formula	space group	method	remark	result
Sn3RhLa2(110) surface	Cm	ML-DFT (r2SCAN)	-	E_vac − E_F 3.38 eV
ZnWO4(010) with a Ta(110) overlayer	-	ML-r2SCAN+rVV10	this method failed a lab check	work of separation 2.19 J/m2